{"compound": "NbHfCo2", "space_group": "P4/mmm", "method": "ML-r2SCAN", "universal elastic anisotropy index": 0.070}
{"compound": "Er3GeC", "space_group": "Cmcm", "method": "ML-r2SCAN", "universal elastic anisotropy index": 0.244}
{"compound": "KAgNbOF5", "space_group": "Pna2_1", "method": "ML-r2SCAN", "universal elastic anisotropy index": 0.78}
{"compound": "PbGa2O4", "space_group": "P6_3", "method": "ML-r2SCAN", "universal elastic anisotropy index": 0.29}
{"compound": "Sc3Co4Cu2", "space_group": "C2/m", "method": "ML-r2SCAN", "universal elastic anisotropy index": 1.12}
{"compound": "Cu2GeTe4", "space_group": "P4/mmm", "method": "ML-r2SCAN+rVV10", "universal elastic anisotropy index": 1.86}
{"compound": "Cs2BO2(OH)", "space_group": "Pnma", "method": "ML-r2SCAN", "universal elastic anisotropy index": 1.29}
{"compound": "V5Ge4", "space_group": "P63/mcm", "method": "ML-r2SCAN", "universal elastic anisotropy index": 0.088}